Surrogate-model predictions

## monoclinic hafnia (P21/c), Te_O-Zr_Hf
estimated HSE06 results
remark: shallow levels aren't counted
(4+/2+) CTL above the VBM: 1.31 eV